Machine-learning estimates, not calculations

{"compound": "alpha-quartz GeO2", "system": "nearest-neighbour pair of Hf substituting for Ge and the Mg_Ge substitutional defect", "method": "ML-HSE06", "remark": "shallow levels aren't counted", "E(+1/0) − E_VBM [eV]": 0.8}
{"compound": "zinc-blende BN", "system": "W at a site normally held by B immediately neighbouring Lu at a site normally held by B", "method": "ML-predicted HSE06", "pair binding energy for a Fermi level at the valence band's top [eV]": 0.01}
{"compound": "4H-SiC", "system": "nearest-neighbor pair of a vacancy on the Si site and a K_Si substitution", "method": "ML-predicted HSE06", "binding energy of the +1 complex [eV]": 3.02}
{"compound": "SiGe", "space_group": "F-43m", "system": "migration of interstitial Mn, ordered zinc-blende, charge +2", "method": "estimated HSE06", "migration barrier [eV]": 0.76}
{"compound": "GaN", "space_group": "P63mc", "system": "migration of interstitial O, wurtzite, charge -2", "method": "ML-predicted r2SCAN", "kinetic barrier to long-range diffusion [eV]": 1.65}
{"compound": "silicon", "system": "As substituting for Si paired with interstitial Co at nearest-neighbour distance", "method": "surrogate HSE06", "binding energy (positive if they attract) (Fermi level at the conduction band's bottom) [eV]": 0.22}
{"compound": "wurtzite AlN", "space_group": "P63mc", "system": "single Ca atom replacing Al and Al at an interstitial site on neighbouring sites", "method": "ML-HSE06", "binding energy (positive if they attract) (Ca_Al(-1) + Al_i(+1) → Ca_Al–Al_i(0)) [eV]": 1.06}
{"compound": "Sc2O3", "system": "vacancy-mediated Se_O (V_O partner) with charge +2, bixbyite", "method": "surrogate HSE06", "hopping barrier for long-range diffusion [eV]": 2.12}
{"compound": "α-Al2O3", "system": "complex of Be at an Al site and an extra, interstitial Cu atom", "method": "ML-predicted HSE06", "remark": "shallow levels aren't counted", "transition level above valence band (+1/0) [eV]": 3.41}
{"compound": "anatase TiO2", "system": "La_Ti-Li_Ti pair", "method": "ML-estimated HSE06", "remark": "shallow levels aren't counted", "E(-1/-2) − E_VBM [eV]": 1.47}
{"compound": "CuAu-I ordered InGaAs2", "space_group": "P-4m2", "system": "Zn occupying one In site next to one Mg atom in place of a host In atom, an ordered alloy", "method": "estimated HSE06", "complex binding energy, Mg_In(-1) + Zn_In(-1) → Mg_In–Zn_In(-2) [eV]": -0.3}
{"compound": "m-HfO2", "system": "Al_Hf substitution paired with a silicon atom occupying an oxygen site", "method": "estimated HSE06", "binding energy (attraction positive) for Al_Hf(-1) + Si_O(+4) → Al_Hf–Si_O(+3) [eV]": 3.46}
{"compound": "beta-Si3N4", "space_group": "P63/m", "system": "nearest-neighbor pair of a V_Si vacancy and a boron atom occupying a silicon site", "method": "ML-predicted HSE06", "remark": "shallow levels aren't counted", "ε(-4/-5) above the valence band maximum [eV]": 4.08}
{"compound": "SnO2", "space_group": "P42/mnm", "system": "Hf(i) with charge +3, rutile", "method": "ML-HSE06", "migration barrier [eV]": 1.28}
{"compound": "zinc-blende GaAs", "system": "complex of a Ge atom occupying a Ga site and interstitial Cl", "method": "ML-HSE06", "binding energy, neutral complex from neutral partners [eV]": 1.14}
{"compound": "GaSb", "space_group": "F-43m", "system": "interstitial Co [+3], zinc-blende", "method": "ML-HSE06", "hopping barrier for long-range diffusion [eV]": 0.86}
{"compound": "α-Ge", "system": "In-on-Ge substitution adjacent to Al substituting for Ge", "method": "ML-predicted HSE06", "binding energy with pair and constituents neutral [eV]": -0.12}
{"compound": "cubic Y2O3", "system": "Sn on Y's site next to interstitial Be", "method": "ML-HSE06", "energy lowering upon pairing, Sn_Y(-1) + Be_i(0) → Sn_Y–Be_i(-1) [eV]": 1.01}
{"compound": "C", "space_group": "Fd-3m", "system": "vacancy-mediated cobalt diffusion, diamond-cubic, on C's site, paired with a vacancy of C, charge 0", "method": "surrogate r2SCAN", "activation energy for migration [eV]": 7.02}
{"compound": "BAs", "space_group": "F-43m", "system": "interstitial Nb diffusion, zinc-blende, charge +1", "method": "ML-HSE06", "activation energy for migration [eV]": 2.72}
{"compound": "zinc-blende InP", "space_group": "F-43m", "system": "As on In's site next to Sn on In's site", "method": "ML-predicted HSE06", "remark": "shallow levels aren't counted", "transition level below conduction band (+2/+1) [eV]": 0.81}
{"compound": "HfZrO4", "space_group": "Pc", "system": "1NN complex of Mn substituting for Hf with Ca on the Zr sublattice, an ordered alloy", "method": "estimated HSE06", "remark": "shallow levels aren't counted", "ε(-3/-4) referenced to the valence band edge [eV]": 3.24}
{"compound": "α-quartz SiO2", "system": "K_i defect adjacent to Se occupying one O site", "method": "estimated HSE06", "remark": "shallow levels aren't counted", "thermodynamic charge transition level (+2/+1) from the valence band [eV]": 0.65}
{"compound": "rock-salt MgO", "system": "one Br atom in place of a host O atom and the Mg_O substitutional defect on neighbouring sites", "method": "estimated HSE06", "remark": "shallow levels aren't counted", "+1/0 thermodynamic level below the CBM [eV]": 2.11}
{"compound": "CdTe", "space_group": "F-43m", "system": "W migration by the interstitial mechanism, zinc-blende, charge 0", "method": "ML-estimated r2SCAN", "migration barrier [eV]": 0.94}
{"compound": "zinc-blende ZnTe", "system": "complex of N at a site normally held by Te and the La-on-Zn substitution at nearest-neighbour separation", "method": "ML-estimated HSE06", "stabilization energy of the pair in La_Zn(+1) + N_Te(-1) → La_Zn–N_Te(0) [eV]": 0.85}